Machine-learning estimates, not calculations

TiAl (101)/polar orthorhombic hafnia-type ZrO2 (110) interface | ML-predicted r2SCAN+rVV10 (remark: this method failed a lab check: a work of adhesion's change between two substrates) | work of separation 2.02 J m⁻²
hexagonal ScB2 (10-11)/cubic MgPd (111) | ML-predicted r2SCAN+rVV10 | work of separation 2.71 J m⁻²
cubic Co2MnSn (100)/tetragonal Ba2Nb5O9 (001) | ML-predicted r2SCAN+rVV10 | work of separation 2.89 J m⁻²
cubic ScPt3 (100)/rhombohedral CaCN2 (01-12) | ML-predicted r2SCAN+rVV10 (remark: this method failed a lab check: work of separation) | work of separation 1.05 J m⁻²
Fm-3m BaTe(100) on F-43m InSb(110) | ML-predicted r2SCAN+rVV10 | work of separation 0.27 J m⁻²
tetragonal Rb2CaH4 (001)/cubic RbBr (100) | ML-predicted r2SCAN+rVV10 | work of separation 0.19 J m⁻²
monoclinic In6S7 (101)/rhombohedral MgAl2Se4 (0001) | ML-predicted r2SCAN+rVV10 | work of separation 0.22 J m⁻²
F-43m GaAs(110) on P4/nmm ThOSe(001) | ML-predicted r2SCAN+rVV10 | work of separation 0.24 J m⁻²
Ta(110) on Ta-ended TaN(10−12) (tungsten carbide structure) | ML-predicted r2SCAN+rVV10 (remark: this method has passed no lab check, and failed one on pairs that react) | work of separation 4.18 J m⁻²
orthorhombic MgB7 (011)/rhombohedral ZnPtF6 (01-12) | ML-predicted r2SCAN+rVV10 | work of separation 1.99 J m⁻²
Pbcn Mo2C(111) on Pm-3m HoMg(100) | ML-predicted r2SCAN+rVV10 | work of separation 3.51 J m⁻²
R3m NiS(10-11) on Fm-3m PbS(100) | ML-predicted r2SCAN+rVV10 (remark: this method failed a lab check: work of separation) | work of separation 0.52 J m⁻²
Sc (0001)/rock salt-type TaN (001) interface | ML-predicted r2SCAN+rVV10 (remark: this method has passed no lab check, and failed one on pairs that react) | work of separation 3.17 J m⁻²
I4/mmm XeF2(101) on P42/nmc HgI2(001) | ML-predicted r2SCAN+rVV10 | work of separation 0.13 J m⁻²
orthorhombic YCuS2 (001)/orthorhombic K2PtS2 (011) | ML-predicted r2SCAN+rVV10 | work of separation 0.62 J m⁻²
Fm-3m Au(100) on Fm-3m PtIn2(110) | ML-predicted r2SCAN+rVV10 | work of separation 2.29 J m⁻²